Machine-learning estimates, not calculations

4H-SiC, complex of a beryllium dopant on a carbon site and an oxygen dopant on a carbon site by ML-estimated DFT-HSE06 (remark: shallow levels aren't counted) → (-2/-1) defect level above the top of the valence band 3 eV
α-quartz SiO₂, complex of a copper dopant on a silicon site and a fluorine interstitial defect by ML-DFT-HSE06 (remark: shallow levels aren't counted) → (-2/-1) defect level above the top of the valence band 3.22 eV
diamond-cubic Ge (Fd-3m), Ga on Ge's site next to O on Ge's site by estimated DFT-HSE06 (remark: shallow levels aren't counted) → (0/+1) defect level above the top of the valence band 0.44 eV
ZnTe, complex of a rhenium dopant on a zinc site and a native zinc interstitial by ML-predicted DFT-HSE06 (remark: shallow levels aren't counted) → (-1/0) defect level above the top of the valence band 1.78 eV
alpha-Al₂O₃, complex of a tungsten dopant on an aluminum site and a nickel interstitial defect by ML-DFT-HSE06 (remark: shallow levels aren't counted) → (-1/0) defect level above the top of the valence band 6.29 eV
monoclinic HfO₂ (P2₁/c, #14), complex of a phosphorus dopant on an oxygen site and a tungsten dopant on a hafnium site by ML-estimated DFT-HSE06 (remark: shallow levels aren't counted) → (-3/-2) defect level above the top of the valence band 5.6 eV
zinc-blende SiGe (F-43m), vacancy of Ge next to interstitial Cr, an ordered alloy by surrogate DFT-HSE06 (remark: shallow levels aren't counted) → (-2/-1) defect level above the top of the valence band 0.93 eV
GaN, complex of an aluminum dopant on a gallium site and a copper interstitial defect by estimated DFT-HSE06 (remark: shallow levels aren't counted) → (+1/+2) defect level above the top of the valence band 0.58 eV
zircon-type HfSiO₄, complex of a cadmium dopant on a silicon site and a sodium dopant on a silicon site by surrogate DFT-HSE06 (remark: shallow levels aren't counted) → (+1/+2) defect level above the top of the valence band 0.13 eV
monoclinic ZrO₂, complex of a carbon dopant on an oxygen site and a vanadium interstitial defect by surrogate DFT-HSE06 (remark: shallow levels aren't counted) → (+3/+5) defect level above the top of the valence band 2.29 eV
diamond (C), complex of a substitutional boron impurity and a substitutional lithium impurity by ML-predicted DFT-HSE06 (remark: shallow levels aren't counted) → (-1/0) defect level above the top of the valence band 2.14 eV
2H-MoS2 (P63/mmc), Hf on Mo's site next to Ta on Mo's site by ML-predicted DFT-HSE06 (remark: shallow levels aren't counted) → (-2/-1) defect level above the top of the valence band 0.58 eV
GaAs, complex of a beryllium dopant on a gallium site and a chromium interstitial defect by ML-predicted DFT-HSE06 (remark: shallow levels aren't counted) → (0/+1) defect level above the top of the valence band 0.47 eV
Si, complex of a substitutional silver impurity and a substitutional vanadium impurity by ML-predicted DFT-HSE06 (remark: shallow levels aren't counted) → (-1/0) defect level above the top of the valence band 0.71 eV
HfZrO4 (Pc), Ti on Hf's site next to interstitial C, an ordered alloy by estimated DFT-HSE06 (remark: shallow levels aren't counted) → (-4/-3) defect level above the top of the valence band 5.31 eV
cubic Sc2O3 (Ia-3), Mo on Sc's site next to Mo on Sc's site by ML-estimated DFT-HSE06 (remark: shallow levels aren't counted) → (-2/-1) defect level above the top of the valence band 5.12 eV
ZnO, complex of a sulfur dopant on an oxygen site and a tin dopant on a zinc site by ML-estimated DFT-HSE06 (remark: shallow levels aren't counted) → (+1/+2) defect level above the top of the valence band 2.37 eV
wurtzite AlN (P63mc), Nb on Al's site next to interstitial Cl by surrogate DFT-HSE06 (remark: shallow levels aren't counted) → (0/+1) defect level above the top of the valence band 3.34 eV
monoclinic InGaZnO₄ (P2/m, #10), complex of a titanium dopant on a gallium site and an indium vacancy defect, ordered arrangement of the alloy atoms by estimated DFT-HSE06 (remark: shallow levels aren't counted) → (-1/+1) defect level above the top of the valence band 1.02 eV
β-Si₃N₄ (P6₃/m, #176), complex of a hydrogen interstitial defect and a native nitrogen interstitial by surrogate DFT-HSE06 (remark: shallow levels aren't counted) → (-4/-2) defect level above the top of the valence band 5.51 eV
tetragonal SrTiO₃, complex of a beryllium dopant on a strontium site and a sodium interstitial defect by surrogate DFT-HSE06 (remark: shallow levels aren't counted) → (+1/+2) defect level above the top of the valence band 0.48 eV
bixbyite In2O3 (Ia-3), vacancy of In next to interstitial Co by estimated DFT-HSE06 (remark: shallow levels aren't counted) → (+1/+2) defect level above the top of the valence band 1.06 eV
rhombohedral LaAlO3 (R-3c), Ag on Al's site next to Zn on La's site by estimated DFT-HSE06 (remark: shallow levels aren't counted) → (-3/-2) defect level above the top of the valence band 1.84 eV
zircon (ZrSiO₄), complex of a titanium dopant on a silicon site and a cobalt interstitial defect by surrogate DFT-HSE06 (remark: shallow levels aren't counted) → (-2/-1) defect level above the top of the valence band 6.09 eV